Provenance: each value below was estimated by a machine-learned model emulating the named method, and none was calculated or measured. Some random noise has been added.

Q: What is the estimated DFT-r2SCAN interface segregation energy (lowest-energy interface site minus semiconductor bulk site) for the Cr interstitial at the interface of TiSe on Si (001) (remark: an idealized interface)? A: -1.0 eV.
Q: What is the estimated DFT-r2SCAN work of separation (relaxed, with the impurity staying on whichever surface gives the lower energy) for an interface holding Si at 1/3 monolayer coverage between Au (001) and CuAl2-type W<sub>2</sub>B (101) (remark: not checked against measurements)? A: 2.0 J/m^2.
For a system consisting of a layer of Sn (100) on a substrate of B-type pentoxide-type Nb<sub>2</sub>O<sub>5</sub> (111) with a sheet density of 9.9e14 Cr atoms per cm² sandwiched between them (remark: not checked against measurements), the estimated DFT-r2SCAN relaxed separation work is 0.9 J/m^2.
If you need the relaxed separation work for MoN-terminated δ-MoN-type MoN (11-20) covered first with Cl at 11.6 atoms per nm² and then with Au (111) (remark: this method has passed no lab check, and failed one on pairs that react), estimated r2SCAN+rVV10 gives 1.2 J/m^2.
Next is a Sn–C defect pair (Sn$_\text{Si}$–C$_\text{i}$) in diamond cubic Si, where estimated DFT-HSE06 puts the E$_{b}$ for neutral pair from neutral constituents (isolated defects minus complex) at 0.2 eV.
The estimated DFT-HSE06 prediction for the binding energy (positive if they attract) (between neutral defects) of a Se dopant on a C site neighboring a Sc interstitial defect (Se_C–Scᵢ) in 4H-silicon carbide (P6₃mc, hexagonal) is 0.17 eV.
